Formula & Space group & Case & Theory & Remark & Result \\
\hline
AgIr3Si2 & P6/mmm, #191 & - & ML-r²SCAN & - & predicted Eg 0.00 eV \\
junction between β-Al0.75In0.5Ga0.75O3 and β-AlGaO3 grown on β-Ga2O3(010) & - & - & an ML model of a dielectric-dependent hybrid with spin–orbit coupling & this method failed a lab check & hole barrier from the first layer into the second layer 0.05 eV \\
amorphous Si54Al18Mg17B11 oxynitride with 35% N & - & - & ML-r2SCAN+rVV10 & a learned potential made the glass & ρ 2.73 g/cc \\
NiAl3SiN5(010) & P2221, #17 & - & ML-r2SCAN+rVV10 & - & surface energy γ 2.50 J m⁻² \\
Ag2MgSiSe3S & Cm, #8 & selenium vacancy & ML-r2SCAN with HSE06 band edges & further charges may be stable & (0/-1) acceptor level above the valence band 1.50 eV \\
HfP2Se6 & P42/m, #84 & - & ML-r2SCAN and r2SCAN+rVV10 & - & high-frequency dielectric constant 7.17 \\
Sc2IrPt(102) & P4/mmm, #123 & - & ML-r²SCAN & - & workfunction 3.88 eV \\
YSb3C8N8H20Cl24 & P1, #1 & - & ML-HSE & - & predicted Eg 3.25 eV \\